Estimates, from a fitted model

For each compound: ML-estimated thermal conductivity [W/(m K)]; ML-estimated average volume per atom [Å³ per atom]
As0.1GaSb0.9: 12.1 27.9
Dy25Ni49P33: 7.1 14.37
Ce3F2Te2TaO4 (Pnma): 1.60 18.55
RbEu2H3O: 2.11 18.17
Ho6NiBi2: 3.28 26.7
Cu3NbS3.68Se0.32: 3.14 20.4
Sc6HgSe2: 3.54 21.4
RbGd(SO4)2: 2.38 13.83